Estimates for ideal, clean interfaces

ML-estimated r²SCAN+rVV10 gives NbTe₄(111) grown on SrPd₂(111) a work of interfacial separation of 1.9 J/m^2.
ML-estimated r²SCAN+rVV10 gives Pm-3m BaNbO3(111) on Cmcm Zr3AlN(001) a work of interfacial separation of 2.2 J/m^2.
ML-estimated r²SCAN+rVV10 gives the zinc blende-structured BN(110)–Au(001) interface (remark: this method failed its lab check) a work of separation (WoS) of 0.8 J/m^2.
ML-estimated r²SCAN+rVV10 gives LaPt₂(111) grown on In₆WO₁₂(0001) (remark: this method failed a lab check: work of separation) a work of interfacial separation of 2 J/m^2.